Estimates from a network trained on simulations for possibly hypothetical materials (not calculations).

Compound, Space group, Method, Estimated VBM–CBM gap [eV]
Sc15C22, "P3m1, trigonal", ML-r2SCAN, 0.00
CdTi(BO3)2, "R-3, rhombohedral", ML-r2SCANh, 4.16
SrCu4In2, I4/mcm, ML-r2SCAN, 0.00
C14H8LiN6O2, "P-1, triclinic", ML-r2SCAN+rVV10, 1.77